Learned estimates of DFT results for materials that may not exist.

Calculations on the (110) surface of monoclinic Y2O(CN2)2 (space group C2/c) (from the bulk band edges) with ML-HSE06 yield an ionisation energy of 6.92 eV. With ML-r2SCAN+rVV10, we obtain for the (110) surface of orthorhombic Hg3BeS4 (space group Pmn2_1) (from the bulk band edges) an ionisation energy of 5.91 eV.